A fitted model's guesses for materials that may not exist (not first-principles results).

In₄Sn₃O₁₂(001) on top of 4H SiC(10-10), coincidence cell 3 by ML-r²SCAN+rVV10 with HSE06 band edges -> valence offset (film less substrate) -1.94 eV
Tl(0001) deposited on HfSi(111) by ML-r²SCAN+rVV10 (remark: this method failed a lab check) -> work of separation 1.32 J/m²
Ge–Te–Se glass (49 at.% Ge, 21 at.% Te and 30 at.% Se) by ML-r²SCAN with HSE06's shift (remark: a learned potential made the glass; this method failed a lab check) -> estimated Tauc gap 0.57 eV
Au₂HfP₂ (P-3m1), (10-11) surface by ML-RPBE -> adsorption energy of Cl by RPBE -0.84 eV